Surrogate-model predictions for known or invented materials.

ML-DFT-r2SCAN run on ScNi2Ga on 4H-SiC (000-1) finished: interfacial energy = 1.08 J/m2
ML-DFT-r2SCAN run on Nb3Te on Cd2SeTe(001) finished: interfacial energy = 0.41 J/m2
ML-DFT-r2SCAN run on YGa2 on 6H-SiC (0001) finished: interfacial energy = 1.73 J/m2
ML-DFT-r2SCAN run on AuCu on 3C-SiC(110) finished: interfacial energy = 2.08 J/m2
ML-DFT-r2SCAN run on Nb3Pt on GaSb (110) finished: interfacial energy = 0.76 J/m2
ML-DFT-r2SCAN run on TiC on Cd2SeTe (001) finished: interfacial energy = 0.58 J/m2
ML-DFT-r2SCAN run on Y5Sn3 on β-Ga2O3 (100) finished: interfacial energy = -4.25 J/m2
ML-DFT-r2SCAN run on MoRh3 on GaSb (001) finished: interfacial energy = 0.37 J/m2
ML-DFT-r2SCAN run on ScIn3 on 6H-SiC (0001) finished: interfacial energy = 1.30 J/m2
ML-DFT-r2SCAN run on Nb3Te on InP(001) finished: interfacial energy = -0.09 J/m2
ML-DFT-r2SCAN run on Ti4P3 on GaN (0001) finished: interfacial energy = 0.51 J/m2
ML-DFT-r2SCAN run on ZrSi2 on GaN (0001) finished: interfacial energy = 0.62 J/m2
ML-DFT-r2SCAN run on Ca5Si3 on β-Ga2O3 (001) finished: interfacial energy = -2.70 J/m2
ML-DFT-r2SCAN run on Ti2Pd3 on InAs(001) finished: interfacial energy = 0.33 J/m2
ML-DFT-r2SCAN run on ZrGe2 on AlN (10-10) finished: interfacial energy = 1.81 J/m2
ML-DFT-r2SCAN run on Pt2Ge on AlGaSb2 (001) finished: interfacial energy = -0.32 J/m2
ML-DFT-r2SCAN run on PtAl2 on Ge (110) finished: interfacial energy = 0.92 J/m2
ML-DFT-r2SCAN run on Ni2In on β-Ga2O3(001) finished: interfacial energy = 1.01 J/m2
ML-DFT-r2SCAN run on WB2 on Si (001), with Pt segregation finished: interfacial energy = 1.23 J/m2
ML-DFT-r2SCAN run on Ni2Si on diamond (001) finished: interfacial energy = 4.04 J/m2
ML-DFT-r2SCAN run on HfRh on Si (110), with O segregation finished: interfacial energy = -1.07 J/m2
ML-DFT-r2SCAN run on Nb on CdSe(10-10) finished: interfacial energy = 0.10 J/m2
ML-DFT-r2SCAN run on YGa2 on Si (001) finished: interfacial energy = 0.68 J/m2
ML-DFT-r2SCAN run on TiSb2 on AlN (0001) finished: interfacial energy = 1.95 J/m2
ML-DFT-r2SCAN run on Er3Si5 on AlN (10-10) finished: interfacial energy = 1.33 J/m2
ML-DFT-r2SCAN run on Ga on GaP (001) finished: interfacial energy = 0.69 J/m2
ML-DFT-r2SCAN run on WB on CdS (0001) finished: interfacial energy = 1.64 J/m2
ML-DFT-r2SCAN run on PdTe on 4H-SiC(0001) finished: interfacial energy = 1.21 J/m2
ML-DFT-r2SCAN run on LaCu2 on AlGaN2 (0001) finished: interfacial energy = 0.38 J/m2
ML-DFT-r2SCAN run on TiIr on InAlP2(001) finished: interfacial energy = 0.45 J/m2
ML-DFT-r2SCAN run on LaRh3 on GaP (001) finished: interfacial energy = -0.65 J/m2
ML-DFT-r2SCAN run on TaAl3 on In2AsP(110) finished: interfacial energy = 1.18 J/m2